Estimates for ideal, clean interfaces

Compound, Method, Remark, W_sep [J m-2]
P4/nmm ZrSiSe(001) on Pm-3m LuMg(110), ML-predicted r²SCAN+rVV10, -, 1.64
Zn(0001)/Pd-terminated delafossite-type PdCoO2(0001) interface, ML-predicted r²SCAN+rVV10, "this method has passed no lab check, and failed one on pairs that react", 3.73
P6_3/mmc Lu(10-10) deposited on Fd-3m LuIr2(111), ML-predicted r²SCAN+rVV10, -, 4.83
P2_13 PtAl(111) deposited on P6_3/mmc InGaO3(0001), ML-predicted r²SCAN+rVV10, this method failed a lab check: work of separation, 2.46
P6/mmm TaB2(10-12) deposited on R-3m CuInO2(11-20), ML-predicted r²SCAN+rVV10, this method failed a lab check: work of separation, 2.52
Pm-3m KMgH3(100) deposited on Pm-3m KZnF3(100), ML-predicted r²SCAN+rVV10, -, 1.05
I4/mcm Ta5Ge3(110) deposited on Im-3m Fe(110), ML-predicted r²SCAN+rVV10, -, 4.28
Im-3m K(111) deposited on I4/mmm In(101), ML-predicted r²SCAN+rVV10, -, 0.75
Fm-3m NbN(100) deposited on P4/mmm TiAlN2(001) [rock salt (100)], ML-predicted r²SCAN+rVV10, -, 1.53
Fm-3m Cu(110) on Cmcm TaB(111), ML-predicted r²SCAN+rVV10, -, 3.64
Pm-3m TiIr3(100) deposited on Pnma Mg2SiO4(101), ML-predicted r²SCAN+rVV10, this method failed a lab check: work of separation, 1.91
P6_3/mmc Ti3SiC2(0001) deposited on R-3m Cs2O(0001), ML-predicted r²SCAN+rVV10, this method failed a lab check: work of separation, 0.69